SnPd2Sc(331) (space group Fm-3m) was studied in ML-DFT-r2SCAN, where its work function equals 4.05 eV. Within ML-DFT-r2SCAN, TaPdPt (space group F-43m) is found to have an electrical resistivity at 300 K of 30.4 μΩ-cm. Within ML-r²SCAN with hybrid band edges, Si with an amorphous Sn0.3Si0.7O2 overlayer (remark: a learned potential made the glass; this method failed a lab check) is found to have a conduction-edge offset (Si0.7Sn0.3O2 relative to Si) of 0.90 eV. K2SbCl5 (space group P2_1/c) was studied in ML-DFT-HSE06, where its estimated bandgap equals 4.25 eV. Within ML-DFT-r2SCAN, Ag7Tm3Ca3Rb3 (space group C2/m) is found to have a G-modulus of 9.3 GPa. Hf2GeO6 (space group P-31c) was studied in ML-DFT-r2SCAN (remark: without LO-TO splitting), where its top zone-centre optical mode equals 757 cm^-1. Within ML-r²SCAN+rVV10, Fm-3m HfO2(111) on P4/nmm PbBrF(001) (remark: this method failed a lab check) is found to have a work of interfacial separation of 0.37 J/m^2. OsAl15Ag16Te24Se8 (space group P1) was studied in ML-r²SCAN+rVV10, where its G-modulus equals 15.8 GPa. Within ML-DFT-r2SCAN, the (10-11) surface of Ru7Ir6 (space group R-3m) is found to have a work function of 4.94 eV. a P4_2/mnm MgTa2O6(100)/R3m MoS2(0001) stack was studied in ML-r²SCAN+rVV10 (remark: this method failed a lab check), where its work of interfacial separation equals 0.24 J/m^2. CuAu(101) on C(0001) (graphite structure) was studied in ML-r²SCAN+rVV10 (remark: this method failed a lab check), where its work of separation (WoS) equals 0.47 J/m^2. Within ML-DFT-r2SCAN, SrHfAs2O8 (space group C2/m) is found to have an ε_∞ (r2SCAN) of 3.06. Within an ML model of the study of adsorption in HSE06 (starting from r²SCAN's structures), ZnV2Fe3(110) (space group P4/mmm) is found to have a DFT-HSE06 adsorption energy of atomic chlorine of -2.09 eV. Within ML-r²SCAN+rVV10, a C2/m Nb2Se(001)/I4_1md TaAs(001) stack, coincidence cell 2 (remark: this method failed a lab check) is found to have a work of interfacial separation of 2.81 J/m^2. Within ML-DFT-HSE06, the (100) surface of BaCaSi (space group Pnma) (from the bulk band edges) is found to have an IP of 2.08 eV. TcAl13Hf2(103) (space group I4/m) was studied in ML-DFT-r2SCAN, where its surface energy equals 1.34 J/m^2.